* NbZnSn (P6_3/mmc), (0001) surface: ML-RPBE E_ads(N) from RPBE -0.38 eV
* Hf4Co2In5 (Pbam), (100) surface: an ML model of the study of adsorption in HSE06+D4 (starting from r2SCAN's structures) HSE06+D4 adsorption energy of sulfur -3.09 eV
* zircon-type praseodymium vanadate, (100) surface: an ML model of the study of adsorption in HSE06+D4 (starting from r2SCAN's structures) HSE06+D4 adsorption energy of hydrogen 0.00 eV
* Sr2MgGeSe4 (I-42m), (001) surface: an ML model of the study of adsorption in HSE06 (starting from r2SCAN's structures) hybrid-DFT (HSE06) adsorption energy for *S 0.20 eV
* Sc2RuSn2 (C2/m), (111) surface: ML-RPBE E_ads(H) from RPBE -0.64 eV
* Hf3Zn4SnO14 (Pmmn), (201) surface: ML-RPBE RPBE-calculated adsorption energy E_ads for OH 0.62 eV
* Mg8IrAu8Sn10 (I-4m2), (100) surface: ML-RPBE E_ads(C) from RPBE 3.41 eV
* TiTaB2 (P4mm), (100) surface: an ML model of the study of adsorption in HSE06 (starting from r2SCAN+rVV10's structures) ΔE_ads(CO) at the HSE06 level -3.10 eV
* Sb2Se2S (R-3m), (10-17) surface: an ML model of the study of adsorption in HSE06+D4 (starting from r2SCAN+rVV10's structures) CO adsorption energy (HSE06+D4) -0.11 eV
* Ir3Au2HgSn2 (Imm2), (015) surface: ML-BEEF-vdW, on RPBE's structures H adsorption energy (BEEF-vdW) -0.47 eV
* Er6Co7Ni2Hg3 (Cmmm), (010) surface: an ML model of the study of adsorption in HSE06+D4 (starting from r2SCAN+rVV10's structures) CO adsorption energy (HSE06+D4) -1.16 eV
* Ra3Ge4P6 (P21/m), (100) surface: an ML model of the study of adsorption in HSE06+D4 (starting from r2SCAN's structures) HSE06+D4 adsorption energy of sulfur -1.32 eV